Crystal & Functional & Remark & Conduction band step from SrTiO$_{3}$ to CaSnO$_{3}$ [eV] \\
\hline
junction between SrTiO$_{3}$ and CaSnO$_{3}$ on a (001) Sr$_{0.5}$Pb$_{0.5}$TiO$_{3}$ substrate & an ML model of a dielectric-dependent hybrid+SOC & this method failed a lab check & 0.6 \\